Estimates for ideal, clean interfaces

pyrite CoS2(100) on top of α-Pt2Si(112)
functional: surrogate r2SCAN+rVV10
work of separation per unit area: 1.4 J m⁻²

C15 LuIr2(111) on top of orthorhombic Ag3Sn(100)
functional: surrogate r2SCAN+rVV10
work of separation per unit area: 2.81 J m⁻²

P213 RhSi(110) on F-43m YPtSb(110)
functional: surrogate r2SCAN+rVV10
remark: this method failed a lab check: work of separation
work of separation per unit area: 2.48 J m⁻²

hexagonal Zr(0001) on top of orthorhombic Pd3S(001)
functional: surrogate r2SCAN+rVV10
work of separation per unit area: 4.07 J m⁻²

trigonal Ti3O(10-10) on top of tetragonal RbAlF4(100)
functional: surrogate r2SCAN+rVV10
remark: this method failed a lab check: work of separation
work of separation per unit area: 0.93 J m⁻²

P-3m1 PtSe2(0001) on Cmcm TaB(001)
functional: surrogate r2SCAN+rVV10
work of separation per unit area: 1.68 J m⁻²

P63/mmc Mg(0001) on Fm-3m Co2FeAl(100)
functional: surrogate r2SCAN+rVV10
work of separation per unit area: 3.06 J m⁻²

trigonal IrGe4(10-11) on top of tetragonal CuAu(001)
functional: surrogate r2SCAN+rVV10
work of separation per unit area: 2.65 J m⁻²

hexagonal Ta2GaC(0001) on top of tetragonal CuBSe2(101)
functional: surrogate r2SCAN+rVV10
remark: this method failed a lab check: work of separation
work of separation per unit area: 2.82 J m⁻²

Im-3m W(100) on R-3m YOF(0001)
functional: surrogate r2SCAN+rVV10
remark: this method failed a lab check: work of separation
work of separation per unit area: 1.14 J m⁻²

rock-salt KI(100) on top of rhombohedral InSe(0001)
functional: surrogate r2SCAN+rVV10
work of separation per unit area: 0.2 J m⁻²

L12 HfIr3(100) on top of bcc Li(110)
functional: surrogate r2SCAN+rVV10
work of separation per unit area: 3.65 J m⁻²